Predictions of a model fitted to DFT for real and hypothetical materials

When amorphous CoZrP alloy (atomic ratio Co:Zr:P = 61:8:31) is calculated with ML-DFT-r2SCAN (remark: a learned potential made the glass), the energy of formation from the elements is -0.40 eV atom⁻¹.
When a-Si–Sr–O–N (33 at.% Si, 7.7 at.% Sr, 30.2 at.% O and 29 at.% N) is calculated with ML-r2SCAN+rVV10 (remark: a learned potential made the glass), the energy of formation from the elements is -2.07 eV atom⁻¹.
We ran ML-r2SCAN+rVV10 on a-In19Sn17.5O63.5 (remark: a learned potential made the glass) and found that its energy of formation from the elements is -1.77 eV atom⁻¹.
When amorphous CoFeSiP alloy (atomic ratio Co:Fe:Si:P = 57:4:25:14) is calculated with ML-DFT-r2SCAN (remark: a learned potential made the glass), the energy of formation from the elements is -0.23 eV atom⁻¹.
When amorphous Sn8Si9S83 is calculated with ML-r2SCAN+rVV10 (remark: a learned potential made the glass), the energy of formation from the elements is -0.20 eV atom⁻¹.
We ran ML-r2SCAN+rVV10 on a-Hf–B–O–N (32.1 at.% Hf, 6.1 at.% B, 39 at.% O and 22.9 at.% N) (remark: a learned potential made the glass) and found that its energy of formation from the elements is -2.80 eV atom⁻¹.
We ran ML-r2SCAN+rVV10 on amorphous Sb94W6 oxide (remark: a learned potential made the glass) and found that its energy of formation from the elements is -1.46 eV atom⁻¹.
We ran ML-r2SCAN+rVV10 on a-SiB:H (69 at.% Si, 12 at.% B and 19 at.% H, ρ = 2.262 g/cm³) (remark: a learned potential made the glass) and found that its energy of formation from the elements is 0.26 eV atom⁻¹.